Learned estimates of DFT results for known or invented materials (not simulated directly).

Calculations on Y8IrSb2 (space group C2/m, no. 12) with ML-r2SCAN meta-GGA yield a spin polarisation at Fermi level of 4 %.